These calculated values have been blurred a little, so none is exact

When a pair made of an interstitial carbon atom and an interstitial nitrogen atom in diamond cubic Si (Fd-3m, cubic) is calculated with approximate HSE, the association energy for neutral defects (positive means attraction) is 3.28 eV. When a pair made of beryllium substituting for silicon and beryllium substituting for silicon in 4H-SiC (P63mc, hexagonal) is calculated with approximate HSE (remark: Be_Si–Be_Si(-4) may not be converged; Be_Si–Be_Si can rearrange into a lower defect), the association energy for Be_{Si}′′ + Be_{Si}′′ → (Be_{Si}-Be_{Si})′′′′ (positive means attraction) is -2.33 eV. We ran approximate HSE on a pair made of carbon substituting for oxygen and sulfur substituting for oxygen in baddeleyite-type HfO2 (remark: a level of C_O–S_O may be missing) and found that its association energy for neutral defects (positive means attraction) is 2.25 eV. We ran approximate HSE on Y on La's site next to Zr on La's site in hexagonal La2O3 (P-3m1) and found that its association energy for Y_{La}^{×} + Zr_{La}′ → (Y_{La}-Zr_{La})′ (positive means attraction) is -0.02 eV. When a beryllium–oxygen divacancy in bromellite (BeO) is calculated with approximate HSE, the association energy for V_{Be}′′ + V_{O}^{••} → (V_{Be}-V_{O})^{×} (positive means attraction) is 4.31 eV. When a pair made of aluminum substituting for zinc and lithium substituting for zinc in wurtzite ZnO is calculated with approximate HSE (remark: a level of Li_Zn(0) may be missing; Li_Zn probably holds its hole too weakly here), the association energy for neutral defects (positive means attraction) is 2.67 eV. When Al on Ti's site next to Mg on Ti's site in anatase TiO2 (I41/amd) is calculated with approximate HSE, the association energy for Al_{Ti}′ + Mg_{Ti}′′ → (Al_{Ti}-Mg_{Ti})′′′ (positive means attraction) is -0.35 eV. We ran approximate HSE on a pair made of germanium substituting for zirconium and nitrogen substituting for oxygen in monoclinic ZrO2 and found that its association energy for Ge_{Zr}^{×} + N_{O}^{••••} → (Ge_{Zr}-N_{O})^{••••} (positive means attraction) is 1.57 eV. When Hf on Al's site next to Hf on Al's site in θ-Al2O3 (C2/m) is calculated with approximate HSE, the association energy for Hf_{Al}^{×} + Hf_{Al}^{×} → (Hf_{Al}-Hf_{Al})^{×} (positive means attraction) is 0.81 eV. We ran approximate HSE on Al on Ti's site next to a vacancy of O in tetragonal SrTiO3 (I4/mcm) (remark: sensitive to the host's soft mode; the perfect host can distort, which the reference lacks) and found that its association energy for neutral defects (positive means attraction) is 3.34 eV. We ran approximate HSE on F on O's site next to Y on Zr's site in HfZrO4 (Pc) (an ordered alloy) and found that its association energy for F_{O}′ + Y_{Zr}′ → (F_{O}-Y_{Zr})′′ (positive means attraction) is -0.05 eV. We ran approximate HSE on a pair made of carbon substituting for gallium and manganese substituting for gallium in wurtzite GaN and found that its association energy for C_{Ga}^{•} + Mn_{Ga}^{•} → (C_{Ga}-Mn_{Ga})^{••} (positive means attraction) is 0.4 eV. When F on O's site next to Ga on In's site in bixbyite In2O3 (Ia-3) is calculated with approximate HSE, the association energy for F_{O}^{•} + Ga_{In}^{×} → (F_{O}-Ga_{In})^{•} (positive means attraction) is 0.42 eV. When a pair made of a substitutional phosphorus impurity and a substitutional sulfur impurity in diamond-cubic Ge (Fd-3m, cubic) is calculated with approximate HSE, the association energy for P_{Ge}^{•} + S_{Ge}^{×} → (P_{Ge}-S_{Ge})^{•} (positive means attraction) is 0.94 eV. We ran approximate HSE on a pair made of carbon substituting for silicon and carbon substituting for silicon in low quartz (SiO2) (remark: the host may rearrange around C_Si–C_Si(-2); some electrons of C_Si–C_Si(-2) may be the host's own; some electrons of C_Si(-2) may be the host's own; the host may rearrange around C_Si(-2)) and found that its association energy for C_{Si}′′ + C_{Si}^{×} → (C_{Si}-C_{Si})′′ (positive means attraction) is 1.4 eV. We ran approximate HSE on a pair made of gallium substituting for germanium and an interstitial hydrogen atom in rutile GeO2 and found that its association energy for neutral defects (positive means attraction) is 3.79 eV.